Estimated by a model fitted to DFT

With estimated r2SCAN+rVV10, we obtain for TaN-terminated Ta2N (10−11) (ε-Fe2N structure) with an In (101) overlayer (remark: this method has passed no lab check, and failed one on pairs that react) an interface separation energy of 1.86 J/m2.
With estimated r2SCAN+rVV10, we obtain for KBr (100) deposited on Ca2Si (100) a work of separation per unit area of 0.57 J/m2.
Calculations on P63/mmc C(0001) on P63/mmc PtSb(10-11) with estimated r2SCAN+rVV10 yield a work of separation per unit area of 0.43 J/m2.
Calculations on LuIr2 (111) deposited on Fe3C (010) with estimated r2SCAN+rVV10 yield a work of separation per unit area of 5.1 J/m2.
Calculations on Bi2Te2S (0001) deposited on CaCd2As2 (0001) with estimated r2SCAN+rVV10 yield a work of separation per unit area of 0.5 J/m2.
With estimated r2SCAN+rVV10, we obtain for Mo2C (111) deposited on RuIn3 (001) (remark: this method failed a lab check: work of separation) a work of separation per unit area of 2.9 J/m2.
Calculations on Nb (110) deposited on CdF2 (110) with estimated r2SCAN+rVV10 (remark: this method failed a lab check: work of separation) yield a work of separation per unit area of 2.45 J/m2.
With estimated r2SCAN+rVV10, we obtain for ScSi (001) deposited on VIr3 (100) a work of separation per unit area of 4.43 J/m2.
Calculations on P-3m1 CaMg2Bi2(0001) on Imm2 SrSi6N8(010) with estimated r2SCAN+rVV10 yield a work of separation per unit area of 1.23 J/m2.
Calculations on I4/mmm Hf3Te2(001) on P42/n Zr3Si(100) with estimated r2SCAN+rVV10 yield a work of separation per unit area of 1.44 J/m2.
With estimated r2SCAN+rVV10, we obtain for ScPt3 (100) deposited on TiTc (100) a work of separation per unit area of 4.59 J/m2.
With estimated r2SCAN+rVV10, we obtain for RuO2 (110) deposited on fcc Co (111) a work of separation per unit area of 2.52 J/m2.
With estimated r2SCAN+rVV10, we obtain for PtSi (011) deposited on Y4C5 (110) a work of separation per unit area of 2.26 J/m2.
With estimated r2SCAN+rVV10, we obtain for I-4 Ni3P(100) on Pm-3m Na3OCl(100) (remark: this method failed a lab check: work of separation) a work of separation per unit area of 1.82 J/m2.
Calculations on LaRh (111) deposited on monoclinic ZrO2 (11-1) with estimated r2SCAN+rVV10 (remark: this method failed a lab check: work of separation) yield a work of separation per unit area of 1.29 J/m2.
With estimated r2SCAN+rVV10, we obtain for Cmc21 MoP2(111) on P42/mnm IrO2(101) a work of separation per unit area of 2.75 J/m2.
Calculations on NbRu (101) deposited on TaRuSb (110) with estimated r2SCAN+rVV10 (remark: this method failed a lab check: work of separation) yield a work of separation per unit area of 4.02 J/m2.
With estimated r2SCAN+rVV10, we obtain for Ni (110) deposited on Rh (100) a work of separation per unit area of 4.29 J/m2.
Calculations on Gd2BiO2 (103) deposited on Rh (110) with estimated r2SCAN+rVV10 yield a work of separation per unit area of 2.4 J/m2.
With estimated r2SCAN+rVV10, we obtain for Nb (110) deposited on TaN (10-10) [P-62m] a work of separation per unit area of 5.1 J/m2.
With estimated r2SCAN+rVV10, we obtain for NiB (010) deposited on RbF (100) (remark: this method failed a lab check: work of separation) a work of separation per unit area of 0.36 J/m2.
Calculations on Fm-3m Co2MnGa(110) on Pm-3m LaPd3(111) with estimated r2SCAN+rVV10 yield a work of separation per unit area of 3.07 J/m2.
Calculations on HfS2 (0001) deposited on Ca2Pt3O8 (0001) with estimated r2SCAN+rVV10 yield a work of separation per unit area of 0.57 J/m2.
Calculations on InSb (100) deposited on CdTe (100) with estimated r2SCAN+rVV10 yield a work of separation per unit area of 0.71 J/m2.